Estimated by a model fitted to DFT

Q: What does surrogate r2SCAN+rVV10 give for R-3m MgB9N(0001) on Cmc21 Mg2PN3(100)?
A: The work per unit area to separate the interface into two free surfaces is 1.38 J m-2.

Task: estimate the surrogate r2SCAN+rVV10 result for α-W (110) on cubic InP (100) (remark: this method failed a lab check: work of separation).
Answer: work per unit area to separate the interface into two free surfaces 3.35 J m-2